A fitted model's guesses for known or invented materials:

Calculations on NaNiRuF6 (No. 163) with ML-HSE yield an electronic permittivity of 2.27.